Approximate values from a learned model for real and hypothetical materials (not calculations)

Within ML-r²SCAN+rVV10 with HSE06 band edges, single-layer WSi$_2$N$_4$ in contact with As(01-12) (remark: this method failed a lab check) is found to have an n-SBH of 1.42 eV. Within ML-r²SCAN+rVV10 with HSE06 band edges, single-layer ZrS$_2$ in contact with RuAl(110) (remark: this method failed a lab check) is found to have an n-SBH of 0.57 eV. Within ML-r²SCAN+rVV10 with HSE06 band edges, single-layer ZrNCl in contact with ZrC(100) (remark: this method failed a lab check) is found to have an n-SBH of 0.05 eV. Within ML-r²SCAN+rVV10 with HSE06 band edges, single-layer PbI$_2$ in contact with Mo(110) (remark: this method failed a lab check) is found to have an n-SBH of 1.05 eV. Within ML-r²SCAN+rVV10 with HSE06 band edges, monolayer Bi2Se3 on NiAl(110) (remark: this method failed a lab check) is found to have an n-SBH of -0.71 eV. single-layer GaTe in contact with 1T-TaSe$_2$ was studied in ML-r²SCAN+rVV10 with HSE06 band edges (remark: this method failed a lab check), where its n-SBH equals 1.27 eV. Within ML-r²SCAN+rVV10 with HSE06 band edges, monolayer BiOCl on ZrTe2 (remark: this method failed a lab check) is found to have an n-SBH of 0.32 eV. Within ML-r²SCAN+rVV10 with HSE06 band edges, single-layer HfSe$_2$ in contact with Mo(110) (remark: this method failed a lab check) is found to have an n-SBH of 0.22 eV.